Predictions of a model fitted to DFT (not first-principles results):

According to ML-r²SCAN+rVV10 with HSE06 band edges, Ta3N5(001) [Cmcm] with a TiS2(0001) [P-3m1] overlayer has a band offset CBM(TiS2) − CBM(Ta3N5) of -1.80 eV.
At the ML-r²SCAN+rVV10 with HSE06 band edges level, I4/mmm Sr3Ti2O7(001) on F-43m InAs(110), fit 2 shows a band offset CBM(Sr3Ti2O7) − CBM(InAs) of 1.09 eV.
According to ML-r²SCAN+rVV10 with HSE06 band edges, Si3N4(11-20) [P63/m] with a Bi2O2Te(103) [I4/mmm] overlayer has a band offset CBM(Bi2O2Te) − CBM(Si3N4) of -4.11 eV.
According to ML-r²SCAN+rVV10 with HSE06 band edges, ZrO2(001) [P42/nmc] with a GeTe(11-20) [R3m] overlayer has a band offset CBM(GeTe) − CBM(ZrO2) of -0.69 eV.
At the ML-r²SCAN+rVV10 with HSE06 band edges level, Sb2S3(100) [Pnma] with a ZnF2(100) [P42/mnm] overlayer shows a band offset CBM(ZnF2) − CBM(Sb2S3) of 0.70 eV.
According to ML-r²SCAN+rVV10 with HSE06 band edges, Ca3WO6(001) [P21/c] with a CaAl4O7(110) [C2/c] overlayer has a band offset CBM(CaAl4O7) − CBM(Ca3WO6) of 1.28 eV.
According to ML-r²SCAN+rVV10 with HSE06 band edges, ZnTe(110) [F-43m] with a Sr2PdO3(001) [Immm] overlayer has a band offset CBM(Sr2PdO3) − CBM(ZnTe) of -0.05 eV.
At the ML-r²SCAN+rVV10 with HSE06 band edges level, Ba2HfS4(001) [I4/mmm] with a MgF2(101) [P42/mnm] overlayer shows a band offset CBM(MgF2) − CBM(Ba2HfS4) of 3.49 eV.
According to ML-r²SCAN+rVV10 with HSE06 band edges, YOF(0001) [R-3m] with a CsPbBr3(100) [Pm-3m] overlayer, coincidence cell 2 has a band offset CBM(CsPbBr3) − CBM(YOF) of -3.09 eV.
At the ML-r²SCAN+rVV10 with HSE06 band edges level, P-3m1 MgI2(0001) on R-3m Ba3V2O8(01-15), fit 2 shows a band offset CBM(MgI2) − CBM(Ba3V2O8) of -0.43 eV.
At the ML-r²SCAN+rVV10 with HSE06 band edges level, BaWO4(101) [I41/a] with a BiOCl(001) [P4/nmm] overlayer shows a band offset CBM(BiOCl) − CBM(BaWO4) of -4.32 eV.
At the ML-r²SCAN+rVV10 with HSE06 band edges level, Bi2TeO6(010) [Cmce] with a K2HgO2(001) [I4/mmm] overlayer shows a band offset CBM(K2HgO2) − CBM(Bi2TeO6) of 1.13 eV.
According to ML-r²SCAN+rVV10 with HSE06 band edges, ZrO2(110) [P21/c] with a CaP(10-10) [P-62m] overlayer has a band offset CBM(CaP) − CBM(ZrO2) of -0.41 eV.
According to ML-r²SCAN+rVV10 with HSE06 band edges, Fm-3m CaF2(111) on Fddd RuAl2(001) has a band offset CBM(CaF2) − CBM(RuAl2) of 2.24 eV.
According to ML-r²SCAN+rVV10 with HSE06 band edges, Cmcm NaAlF4(010) on P4/nmm LaSF(001) has a band offset CBM(NaAlF4) − CBM(LaSF) of 4.05 eV.
According to ML-r²SCAN+rVV10 with HSE06 band edges, HfSiO4(101) [I41/amd] with a HfO2(111) [Fm-3m] overlayer has a band offset CBM(HfO2) − CBM(HfSiO4) of -2.10 eV.